| compound | theory | remark | Young's modulus of elasticity [GPa] |
|---|---|---|---|
| amorphous Nb57Sr37Zr6 oxynitride with 12% N | ML-r2SCAN+rVV10 | a learned potential made the glass | 70 |
| amorphous Al78Sr11Si11 oxide | ML-r2SCAN+rVV10 | a learned potential made the glass | 120 |
| amorphous Ge-Te-Se (33 at.% Te and 20 at.% Se, balance Ge) | ML-r2SCAN+rVV10 | a learned potential made the glass | 27.8 |
| amorphous Sb30Ge16S54 | ML-r2SCAN+rVV10 | a learned potential made the glass | 21.6 |
| amorphous Ti24S76 | ML-r2SCAN+rVV10 | a learned potential made the glass | 28.2 |
| amorphous Al33.3Si6.8O52.7N7.2 | ML-r2SCAN+rVV10 | a learned potential made the glass | 157 |
| glassy (GeO2)0.438(BaO)0.427(TiO2)0.094(Bi2O3)0.042 | ML-r2SCAN+rVV10 | a learned potential made the glass | 48.8 |
| amorphous Se-Sb-Ge (32 at.% Sb and 16 at.% Ge, balance Se) | ML-r2SCAN+rVV10 | a learned potential made the glass | 21.6 |
| amorphous Fe-B-Te (27 at.% B and 5 at.% Te, balance Fe) | ML-r2SCAN | a learned potential made the glass; the modulus is about 15% above a fully relaxed glass's | 165 |
| amorphous B-Nb-O (cation ratio B:Nb = 82:18) | ML-r2SCAN+rVV10 | a learned potential made the glass | 38.9 |
| amorphous indium hafnium tungsten oxide (In0.68Hf0.25W0.07O1.73) | ML-r2SCAN+rVV10 | a learned potential made the glass | 109 |
| amorphous Si30.6Zn9.7O37.7N22.1 | ML-r2SCAN+rVV10 | a learned potential made the glass | 120 |
| amorphous aluminum germanium silicon oxide (Al0.53Ge0.29Si0.18O1.735) | ML-r2SCAN+rVV10 | a learned potential made the glass | 101 |
| amorphous Bi-Ta-O (cation ratio Bi:Ta = 83:17) | ML-r2SCAN+rVV10 | a learned potential made the glass | 49.4 |
| amorphous Al-Zr-O (cation ratio Al:Zr = 79:21) | ML-r2SCAN+rVV10 | a learned potential made the glass | 153 |
| amorphous zirconium gallium indium oxide (Zr0.5Ga0.35In0.15O1.75) | ML-r2SCAN+rVV10 | a learned potential made the glass | 125 |